Provenance: each value below was estimated by a machine-learned model emulating the named method, and none was calculated or measured. Some random noise has been added.

Checked the ML-predicted HSE06 incremental binding energy (separate cluster and interstitial minus the combined complex, all neutral) for the F_i defect trapped by a dopant-vacancy complex of composition SbV in diamond cubic Si (Fd-3m) and got about 2.7 eV.
The entry for the In(101)-on-Mo-terminated CuAl2-structured Mo2B(001) interface carrying 6.0e14 nitrogen atoms per square centimetre (remark: this method has passed no lab check, and failed one on pairs that react) records the ML-predicted r2SCAN+rVV10 work of separation (relaxed separated slabs minus the joined interface, per unit area, with the impurity on its preferred side) as about 1.7 J/m^2.
ML-predicted r²SCAN puts the relaxed separation work (lower of the values for leaving the impurity on the film or on the substrate) for the Co(0001)/X2 oxyorthosilicate-structured Y2SiO5(-111) interface with phosphorus at 0.44 monolayer coverage (remark: not checked against measurements) at about 0.6 J/m^2.
Within ML-predicted HSE06, the association energy (positive if bound) for neutral defects for a substitutional Sn atom paired with Ni in an interstitial position in α-Ge comes to about 0.5 eV.
For the Co(0001)/ζ-Fe2N-structured Mo2C(101) interface with an amount of boron equivalent to 0.67 ML (remark: not checked against measurements), the ML-predicted r²SCAN relaxed separation work (lower of the values for leaving the impurity on the film or on the substrate) is 4.4 J/m^2.
In this work, the binding energy of the complex for neutral pair from neutral constituents (positive if bound) for the Ba_{Ge}-Na_{i} associate in diamond-cubic Ge at the ML-predicted HSE06 level is about 2.02 eV.
As for Cl_Si–Mn_Si in Si, the binding energy (positive if they attract) (between neutral defects) with ML-predicted HSE06 comes out at 2.3 eV.
The dopant segregation energy (best interface site relative to the semiconductor interior, negative if the interface is preferred) for Rh on Si(111) with the palladium interstitial at the interface (remark: an idealized interface), according to ML-predicted r²SCAN, is -1.8 eV.
ML-predicted r2SCAN+rVV10 separation energy per unit area (after relaxation, impurity kept on the side that minimizes the energy) for Co(0001) in contact with ZrO2(-111) (baddeleyite type) across an interface containing a sheet density of 1.4e15 chromium atoms per cm² (remark: this method failed a lab check: a work of adhesion's change between two substrates): 2.1 J/m^2.
ML-predicted HSE06 | the Mn–Be complex (Mnᵢ–Be_Ge) in quartz-type GeO₂ | pairing energy (neutral defects, > 0 is attractive) | 6.56 eV
The ML-predicted HSE06 binding energy of the complex for neutral defects (positive = bound) for the C_i-Co_Si associate in silicon (Si) is 2.3 eV.
We consider a nearest-neighbor Al_i–Ag_i pair in zinc-blende SiGe (F-43m, ordered alloy), for which the ML-predicted HSE06 complex binding energy (neutral defects, positive = bound) is 0.92 eV.
The entry for the interface between Pt3Sn(111) and litharge-structured PbO(001) containing sulfur at an areal density of 11.4 nm^-2 (remark: not checked against measurements) records the ML-predicted r²SCAN film-substrate work of separation (including relaxation, with the impurity remaining on the surface where it is more stable) as 0.2 J/m^2.
The entry for the LaGa2/Si(110) heterointerface hosting an extra gold atom between lattice sites (remark: an idealized interface) records the ML-predicted r²SCAN interfacial dopant segregation energy as about -2.4 eV.
Going by ML-predicted HSE06, the complex binding energy (neutral defects, positive means attraction) for P on N's site next to Zr on B's site in h-BN (P63/mmc) should be 1.2 eV.
Modelling silicon occupying one Ge site located at the Ge(110)/NiSi2 boundary (remark: an idealized interface) with ML-predicted r²SCAN, one finds that the interface segregation energy (lowest-energy interface site minus semiconductor bulk site) is about -0.3 eV.
System: the Zr_i defect at the interface that Ge(110) forms with Ni3Ge (remark: an idealized interface); functional: ML-predicted r²SCAN; dopant segregation energy (best interface site relative to the semiconductor interior, negative if the interface is preferred): about -3.18 eV.
